Properties predicted by machine learning (not first-principles results).

Q: What does ML-r2SCAN meta-GGA give for orthorhombic MgRu2Sn2 (space group Pmmn, orthorhombic)?
A: The optical reflectivity R at 633 nm is 50 %.

Q: What does ML-r2SCAN meta-GGA give for ZrAg2Zn (space group F-43m)?
A: The optical reflectivity R at 633 nm is 49 %.

Q: What does ML-r2SCAN meta-GGA give for tetragonal Sr2Sc3V5Zn10Rh20 (space group P4/mmm, tetragonal)?
A: The optical reflectivity R at 633 nm is 57 %.

Task: estimate the ML-r2SCAN meta-GGA result for tetragonal HfRh2Ag (space group P4/mmm, tetragonal).
Answer: optical reflectivity R at 633 nm 51 %

Q: What does ML-r2SCAN meta-GGA give for cubic Ag4SnSb (space group F-43m, cubic)?
A: The optical reflectivity R at 633 nm is 65 %.

Task: estimate the ML-r2SCAN meta-GGA result for Ca3Nb4Zn3Ge3Rh6N3 (space group P4/mmm).
Answer: optical reflectivity R at 633 nm 52 %

Task: estimate the ML-r2SCAN meta-GGA result for Ti2W2AlC3 (space group P1).
Answer: optical reflectivity R at 633 nm 51 %

Q: What does ML-r2SCAN meta-GGA give for HfCo6Ge6 (space group P6/mmm)?
A: The optical reflectivity R at 633 nm is 47 %.

Q: What does ML-r2SCAN meta-GGA give for hexagonal Zr2TaN (space group P6_3/mmc, hexagonal)?
A: The optical reflectivity R at 633 nm is 54 %.

Q: What does ML-r2SCAN meta-GGA give for rhombohedral Co3GaAl3 (space group R-3m, rhombohedral)?
A: The optical reflectivity R at 633 nm is 55 %.

Q: What does ML-r2SCAN meta-GGA give for orthorhombic TiVSi2Mo5N10 (space group Fdd2, orthorhombic)?
A: The optical reflectivity R at 633 nm is 44 %.

Q: What does ML-r2SCAN meta-GGA give for GeSbTe (space group C2/m)?
A: The optical reflectivity R at 633 nm is 46 %.

Task: estimate the ML-r2SCAN meta-GGA result for Zr8Co4SbPt3 (space group P31m).
Answer: optical reflectivity R at 633 nm 52 %

Task: estimate the ML-r2SCAN meta-GGA result for orthorhombic Ca2Ni5Zn5 (space group Pmmm, orthorhombic).
Answer: optical reflectivity R at 633 nm 63 %

Task: estimate the ML-r2SCAN meta-GGA result for LaMg2Zn (space group F-43m).
Answer: optical reflectivity R at 633 nm 62 %

Q: What does ML-r2SCAN meta-GGA give for tetragonal SrIrSiAs (space group P4/nmm, tetragonal)?
A: The optical reflectivity R at 633 nm is 47 %.

Q: What does ML-r2SCAN meta-GGA give for monoclinic Y2Rh4Al5 (space group Pm, monoclinic)?
A: The optical reflectivity R at 633 nm is 55 %.

Q: What does ML-r2SCAN meta-GGA give for orthorhombic La2Mg4PtSn (space group Amm2, orthorhombic)?
A: The optical reflectivity R at 633 nm is 59 %.

Q: What does ML-r2SCAN meta-GGA give for tetragonal PdP2 (space group I4/mcm, tetragonal)?
A: The optical reflectivity R at 633 nm is 48 %.

Task: estimate the ML-r2SCAN meta-GGA result for orthorhombic Pd38Zn6As (space group Amm2, orthorhombic).
Answer: optical reflectivity R at 633 nm 67 %

Q: What does ML-r2SCAN+rVV10 give for trigonal BaZn6Sb3Se2 (space group P-3, trigonal)?
A: The optical reflectivity R at 633 nm is 37 %.

Q: What does ML-r2SCAN+rVV10 give for tetragonal BaSrBiAs (space group P4/nmm, tetragonal)?
A: The optical reflectivity R at 633 nm is 49 %.

Task: estimate the ML-r2SCAN meta-GGA result for monoclinic NbCr4As4Ru3 (space group Pm, monoclinic).
Answer: optical reflectivity R at 633 nm 54 %

Q: What does ML-r2SCAN meta-GGA give for tetragonal Sn3AsP2 (space group I4/mmm, tetragonal)?
A: The optical reflectivity R at 633 nm is 66 %.